Machine-learning estimates, not calculations

ML-r2SCAN+rVV10 gives a P$\bar{6}$m2 NbN(10$\bar{1}$0)/I4/mmm CaO$_{2}$(001) stack (remark: this method failed a lab check: work of separation) a W$_{sep}$ of 0.67 J m-2. ML-r2SCAN+rVV10 gives an I4$_{1}$md NbAs(001)/R$\bar{3}$m NiCl$_{2}$(0001) stack (remark: this method failed a lab check: work of separation) a W$_{sep}$ of 0.77 J m-2. ML-r2SCAN+rVV10 gives a Pnma LaYO$_{3}$(001)/I$\bar{4}$2m Cu$_{2}$CdGeTe$_{4}$(110) stack a W$_{sep}$ of 0.97 J m-2. ML-r2SCAN+rVV10 gives an I4/mcm Cr$_{5}$B$_{3}$(001)/R$\bar{3}$m RbLaO$_{2}$(10$\bar{1}$4) stack (remark: this method failed a lab check: work of separation) a W$_{sep}$ of 1.2 J m-2. ML-r2SCAN+rVV10 gives an I4/mmm Hf$_{3}$Te$_{2}$(001)/P$\bar{4}$2$_{1}$c Pd$_{4}$S(001) stack a W$_{sep}$ of 1.66 J m-2. ML-r2SCAN+rVV10 predicts that a P6$_{3}$/mmc NbSe$_{2}$(0001)/P4$_{1}$2$_{1}$2 Ti$_{5}$Si$_{4}$(100) stack has a W$_{sep}$ of 1.94 J m-2. ML-r2SCAN+rVV10 predicts that Fm-3m TiN(100) on Fm-3m PbSe(110) (remark: this method failed a lab check: work of separation) has a W$_{sep}$ of 0.92 J m-2. ML-r2SCAN+rVV10 predicts that Pnma Ni2Si(001) on Pm-3m SrHg(111) has a W$_{sep}$ of 2.26 J m-2. ML-r2SCAN+rVV10 predicts that a P$\bar{6}$m2 WN(10$\bar{1}$0)/Im$\bar{3}$m Cs(100) stack has a W$_{sep}$ of 1.13 J m-2. ML-r2SCAN+rVV10 predicts that Cd(0001) on Ta-ended Ta2AlC(0001) (211 MAX structure) (remark: this method has passed no lab check, and failed one on pairs that react) has a W$_{sep}$ of 3.09 J m-2. ML-r2SCAN+rVV10 predicts that a F$\bar{4}$3m SiC(111)B/Fd$\bar{3}$m MgRh$_{2}$O$_{4}$(111) stack has a W$_{sep}$ of 3.02 J m-2. ML-r2SCAN+rVV10 gives a P6$_{3}$/mcm Ti$_{5}$Si$_{3}$(0001)/Fm$\bar{3}$m AcH$_{2}$(111) stack a W$_{sep}$ of 2.41 J m-2. ML-r2SCAN+rVV10 gives a Cmc2$_{1}$ Ca$_{3}$Ti$_{2}$O$_{7}$(100)/Fm$\bar{3}$m RbI(100) stack a W$_{sep}$ of 0.36 J m-2. ML-r2SCAN+rVV10 gives an I4/mcm Mo$_{5}$Si$_{3}$(110)/Im$\bar{3}$m Nb(110) stack a W$_{sep}$ of 4.41 J m-2. ML-r2SCAN+rVV10 gives a Fm$\bar{3}$m YPo(100)/Pnnm CaBr$_{2}$(100) stack (remark: this method failed a lab check: work of separation) a W$_{sep}$ of 0.35 J m-2. ML-r2SCAN+rVV10 predicts that a P6$_{2}$22 TaGe$_{2}$(0001)/P6$_{3}$/mmc Na$_{3}$P(10$\bar{1}$0) stack (remark: this method failed a lab check: work of separation) has a W$_{sep}$ of 1.08 J m-2. ML-r2SCAN+rVV10 predicts that a Pm$\bar{3}$m FeRh(100)/I4$_{1}$/amd Sn(100) stack has a W$_{sep}$ of 2.96 J m-2. ML-r2SCAN+rVV10 predicts that a Fd$\bar{3}$m Si(100)/P$\bar{3}$m1 BaMg$_{2}$As$_{2}$(0001) stack has a W$_{sep}$ of 1.25 J m-2. ML-r2SCAN+rVV10 predicts that a R$\bar{3}$m RbLaO$_{2}$(10$\bar{1}$4)/Fd$\bar{3}$m La$_{2}$Sn$_{2}$O$_{7}$(100) stack has a W$_{sep}$ of 1.44 J m-2. ML-r2SCAN+rVV10 predicts that Cu(001) on LaOBr(001) (matlockite structure) (remark: this method failed a lab check: a work of adhesion's change between two substrates) has a W$_{sep}$ of 0.45 J m-2. ML-r2SCAN+rVV10 predicts that a Fm$\bar{3}$m Co$_{2}$FeSi(100)/F$\bar{4}$3m GaP(110) stack (remark: this method failed a lab check: work of separation) has a W$_{sep}$ of 2.18 J m-2. ML-r2SCAN+rVV10 gives a Cmcm TaB(111)/Pm$\bar{3}$m NbIr$_{3}$(100) stack a W$_{sep}$ of 5.87 J m-2. ML-r2SCAN+rVV10 predicts that a Fddd TiSi$_{2}$(111)/Fm$\bar{3}$m HfN(100) stack has a W$_{sep}$ of 2.04 J m-2. ML-r2SCAN+rVV10 gives a Pnma SrRuO$_{3}$(010)/P6$_{3}$/mmc Ru(10$\bar{1}$0) stack a W$_{sep}$ of 3.64 J m-2. ML-r2SCAN+rVV10 predicts that a Cmce Ga(001)/P6$_{3}$/m AcCl$_{3}$(10$\bar{1}$0) stack (remark: this method failed a lab check: work of separation) has a W$_{sep}$ of 0.3 J m-2. ML-r2SCAN+rVV10 predicts that a Fm$\bar{3}$m Pb(111)/P6/mmm LaGa$_{2}$(0001) stack has a W$_{sep}$ of 1.82 J m-2. ML-r2SCAN+rVV10 gives Fm-3m Ir(110) on I4/mmm TaNi2(112) a W$_{sep}$ of 6.48 J m-2. ML-r2SCAN+rVV10 predicts that the Pt(001)/SiO$_{2}$(100) (rutile structure) interface (remark: this method failed a lab check: a work of adhesion's change between two substrates) has a W$_{sep}$ of 0.37 J m-2. ML-r2SCAN+rVV10 predicts that a P6/mmm NdGa$_{2}$(0001)/Fm$\bar{3}$m Rh(111) stack has a W$_{sep}$ of 4.18 J m-2. ML-r2SCAN+rVV10 predicts that P21/m MoTe2(001) on Fm-3m LiBr(110) (remark: this method failed a lab check: work of separation) has a W$_{sep}$ of 0.19 J m-2. ML-r2SCAN+rVV10 gives a Fm$\bar{3}$m Ni(111)/P2$_{1}$/c Co$_{2}$Al$_{9}$(101) stack a W$_{sep}$ of 3.79 J m-2. ML-r2SCAN+rVV10 gives a Pmmn Cu$_{3}$Al(001)/P6/mmm HfB$_{2}$(0001) stack a W$_{sep}$ of 4.35 J m-2.